Estimates, from a fitted model

# ML-estimated ΔH_f [eV/atom]
potassium tetrachloroborate = -1.6
Ba₃₁Pt₂₀ intermetallic (I4/mcm, no. 140) = -0.72
stannic chloride = -1.1
STi2O6 = -2.6
Ti4O5 = -3.0
BaCoGaGeS₆ = -1.1
scandium indium selenide Sc₀.₄In₁.₆Se₃ = -0.9
HfAl₂.₁₁Zn₀.₈₉ intermetallic = -0.44